ML-DFT-r2SCAN gives scandium titanium tin oxide (Sc2TiSnO6) (P-31c, no. 163) an electronic dielectric permittivity εel (r2SCAN meta-GGA) of 5.30.
ML-DFT-HSE06 predicts that yttrium tungsten fluoride (Y11WF36) (P1, no. 1) has an optical permittivity ε_opt of 2.49.
ML-DFT-r2SCAN gives KCuU2Ti2O12 (P21/c) an electronic dielectric permittivity εel (r2SCAN meta-GGA) of 5.45.
ML-DFT-HSE06 predicts that calcium tantalum oxide (CaTa2O6) (Cc, no. 9) has an optical permittivity ε_opt of 4.32.
ML-r2SCAN and r2SCAN+rVV10 gives PdTeBr2 (P-1, no. 2) an optical permittivity ε_opt of 11.3.
ML-r2SCAN+U and HSE06 predicts that KHfO(AsO4) (C2/c, no. 15) has an optical permittivity ε_opt of 3.03.
ML-DFT-r2SCAN gives CdB4O6F2 (P-1, no. 2) an optical permittivity ε_opt of 2.41.
ML-DFT-HSE06 gives N24H20BNa (I-42m, no. 121) an optical permittivity ε_opt of 2.43.
ML-DFT-r2SCAN predicts that K4In4SnGeSe8 (I4/mmm, no. 139) has an optical permittivity ε_opt of 9.4.
ML-r2SCAN and r2SCAN+rVV10 predicts that strontium calcium arsenide (SrCa2As2) (P1, no. 1) has an optical permittivity ε_opt of 6.88.
ML-DFT-r2SCAN predicts that potassium sodium silver arsenide (KNa3Ag2As2) (Pm, no. 6) has an electronic dielectric permittivity εel (r2SCAN meta-GGA) of 8.6.
ML-DFT-HSE06 predicts that Lu2SnB4W2S12 (P1, no. 1) has an optical permittivity ε_opt of 7.30.